(001)-oriented cotunnite strontium fluoride surface, from the bulk band edges by ML-r2SCAN meta-GGA -> ionization potential 7.5 eV
tetragonal MgAs4 (space group P4_12_12), point defect C_As by ML-r2SCAN with HSE06 band edges (remark: further charges may be stable) -> transition level above valence band (0/-1) 0.5 eV